Machine-learning estimates, not calculations

* GaN (P63mc), +3 state of diffusing Mn interstitials, wurtzite: ML-estimated r2SCAN energy barrier for diffusion (excluding formation) 1.35 eV
* ZrO2 (P21/c), migration of interstitial tantalum, monoclinic, charge +3: ML-r2SCAN energy barrier for diffusion (excluding formation) 2.38 eV
* CaF2 (Fm-3m), Ga migration by the interstitial mechanism, fluorite-type, charge +3: surrogate HSE06 migration barrier 1.9 eV
* SiO2 (P3221), migration of interstitial Sb, α-quartz, charge +1: ML-r2SCAN rate-limiting migration barrier 0.63 eV
* InGaZnO4 (P2/m), Ca on interstitial sites, q = +2, ordered crystalline: estimated r2SCAN activation energy for migration 1.08 eV
* BeO, Ta interstitial in the +5 charge state, wurtzite: ML-estimated r2SCAN rate-limiting migration barrier 3.15 eV
* hafnon, HfSiO4, Te on O moving with a neighbouring V_O carrying total charge 0: surrogate r2SCAN long-range migration barrier 4.23 eV
* ZrSiO4 (I41/amd), interstitial I atoms, q = -1, zircon-type: ML-predicted r2SCAN migration barrier 0.25 eV
* InGaAs2, Cr_i in the +2 charge state, ordered zinc-blende: surrogate HSE06 migration energy 0.63 eV
* YF3 (Pnma), migration of interstitial Co, orthorhombic, charge +1: ML-predicted r2SCAN hopping barrier for long-range diffusion 1.27 eV
* AlAs (F-43m), diffusing N interstitials in the -2 charge state, zinc-blende: ML-r2SCAN activation energy for migration 1.33 eV
* 3C-SiC, Co_i with charge +2: ML-HSE06 long-range migration barrier 2.48 eV
* BN (F-43m), +2 state of Pt on interstitial sites, zinc-blende: ML-r2SCAN migration enthalpy 2.15 eV
* NiSi, W(Si) diffusing via V(Si), orthorhombic: ML-estimated r2SCAN long-range migration barrier 1.81 eV
* ZnTe (F-43m), mobile interstitial H carrying total charge +1, zinc-blende: surrogate r2SCAN hopping barrier for long-range diffusion 0.53 eV
* YOF, mobile interstitial Hf in charge state +4, rhombohedral: ML-r2SCAN diffusion barrier 2.51 eV